# Estimates from a network trained on simulations for real and hypothetical materials (not first-principles results)

NiFe(AsO4)2 in Ama2 / ML-r2SCAN+U / effective mass of holes: 5.0 m0
ErMn₃O₈Se₂Cl in Pmmn, No. 59 / ML-r2SCAN / effective mass of holes: 9.3 m0